ML-HSE gives (SbH$_4$)Cl·3HF [No. 1] an estimated VBM–CBM gap of 5.71 eV.
ML-r2SCAN+rVV10 predicts that Cd$_3$InNS$_3$ [No. 31] (remark: without LO-TO splitting) has a highest phonon wavenumber at q = 0 (without LO–TO splitting) of 523 cm^-1.